* Ag1 O1 Rh4 in C2/m: ML-DFT-r2SCAN mean sound speed 2.9 km s⁻¹
* palladium gold antimonide Pd4AuSb in Cmmm: ML-DFT-r2SCAN mean sound speed 1.7 km s⁻¹
* Ag1 Au5 Ca1 Ga1 Y1 in P63mc: ML-DFT-r2SCAN mean sound speed 1.7 km s⁻¹
* calcium gold oxide CaAu2O6 in C2/m: ML-r2SCAN+U mean sound speed 2.5 km s⁻¹